According to ML-DD-RSH-CAM, F on S's site in CaS [Fm-3m] (remark: further charges may be stable) has a transition level above valence band (+1/0) of 3.98 eV.
According to ML-DD-RSH-CAM, an O_i center in triclinic strontium carbonate (SrCO3) [P-1] (remark: further charges may be stable) has a transition level above valence band (+1/0) of 2.11 eV.
At the ML-r2SCAN+rVV10 with HSE06 band edges level, a Rh_Ga center in monoclinic Al2GaAs3 [Cc] (remark: further charges may be stable) shows a transition level above valence band (+1/0) of 0.44 eV.
According to ML-HSE06, an In_B center in orthorhombic Sr2BN2F [Pnma] (remark: further charges may be stable) has a transition level above valence band (+1/0) of 0.76 eV.